Values estimated by a neural network for known or invented materials (not simulated directly):

| Compound | Symmetry | Functional | Density of states at the Fermi level [per eV per atom] |
|---|---|---|---|
| InIrBa6 | No. 12 | ML-r²SCAN | 0.82 |
| CrZr10Sb5 | No. 97 | ML-r²SCAN | 0.71 |